A machine-learned model estimated all of the following values to approximate the stated functional; they are not calculations or measurements. Some random noise has been added.

System: an interstitial vanadium atom at the interface that Si(001) forms with Rh (remark: an idealized interface); functional: ML-estimated r²SCAN; interface segregation energy: -2.5 eV.
Modelling a defect pair in MoSe2 monolayer with As occupying one Se site next to substitutional Zr on the Mo site with ML-estimated HSE, one finds that the binding energy (separated minus paired, all defects neutral) is 0.5 eV.
ML-estimated r²SCAN segregation energy (final minus initial energy as the dopant leaves the semiconductor interior for the best interface site) for Zn occupying one Ge site at the plane of contact between YPd3 and Ge(001) (remark: an idealized interface): about 0.0 eV.
The ML-estimated HSE number for the binding energy of the complex (isolated defects minus complex) for neutral pair from neutral constituents of calcium at the germanium position paired with sodium at the silicon position in zinc-blende Si₀.₅Ge₀.₅ (F4̄3m, #216, chemically ordered alloy) is about 2.8 eV.
The interstitial binding energy (relative to the existing neutral cluster and a distant neutral interstitial, positive if bound) that ML-estimated HSE assigns to a complex of one vacancy and two Te on adjoining lattice sites in germanium (Ge) with an extra Fe atom between lattice sites attached is 2.6 eV.
For the relaxed separation energy per unit area of NiAl(110) deposited over 5.1 atoms/nm² of O on CoSi2(111) (remark: this method has passed no lab check, and failed one on pairs that react), ML-estimated r2SCAN+rVV10 yields about 2.2 J/m2.
Result for the Pd(001)/TaN-terminated tungsten carbide-type TaN(10-11) interface after the addition of an amount of B equivalent to 0.83 ML (remark: not checked against measurements), ML-estimated r²SCAN level, relaxed work of separation (cost per unit area of detaching the film, with the impurity on the more favourable face): about 2.6 J/m2.
For S substituting for Si at the buried interface of NbGe2-covered Si(001) (remark: an idealized interface), the ML-estimated r²SCAN best-site segregation energy is -2.3 eV.
The binding energy (positive if they attract) (between neutral defects) that ML-estimated HSE assigns to In on Ga's site next to Pd on Ga's site in zinc-blende GaP (F-43m) is 0.3 eV.
For baddeleyite-type HfO2(111) coated with Mo(110), with F at an areal density of 8.2 nm^-2 at the boundary (remark: this method failed a lab check: a work of adhesion's change between two substrates), the relaxed separation work (lower of the values for leaving the impurity on the film or on the substrate) at the ML-estimated r2SCAN+rVV10 level of theory is 1.9 J/m2.
For Si on Ga's site next to interstitial Pt in zinc-blende GaP (F-43m), the ML-estimated HSE pairing energy (neutral pair from neutral constituents, isolated defects minus complex) is about 0.5 eV.
